At the ML-HSE06 hybrid DFT level, Nb2FeOsSb2 (P-4m2) shows an estimated band gap of 1.0 eV.